Estimated by a model fitted to DFT

1. cubic TaIr3(111)/InSe(0001) (P63/mmc) junction: ML-estimated r2SCAN+rVV10 (remark: this method failed a lab check: work of separation) work of separation 1 J/m²
2. Zn(0001)–MnP-structured PdSi(011) interface: ML-estimated r2SCAN+rVV10 (remark: this method has passed no lab check, and failed one on pairs that react) work of separation 1.7 J/m²
3. hexagonal MgB2(10-10)/cubic Tl2PtCl6(111) junction: ML-estimated r2SCAN+rVV10 (remark: this method failed a lab check: work of separation) work of separation 1.7 J/m²
4. Cmcm TaB(111) on Fm-3m ThSe(100): ML-estimated r2SCAN+rVV10 work of separation 2.1 J/m²
5. Au(001)–N-terminated antiperovskite-structured Ti3AlN(111) interface: ML-estimated r2SCAN+rVV10 (remark: this method has passed no lab check, and failed one on pairs that react) work of separation 2.5 J/m²
6. hexagonal Nd(0001)/cubic ZrIr3(111) junction: ML-estimated r2SCAN+rVV10 work of separation 3.6 J/m²
7. Cu3Au-type HfIr3(111)/monoclinic TaSb2(10-1) junction: ML-estimated r2SCAN+rVV10 work of separation 2.5 J/m²
8. Pnma HfSi(001) on C2/m TiO(001): ML-estimated r2SCAN+rVV10 work of separation 2.3 J/m²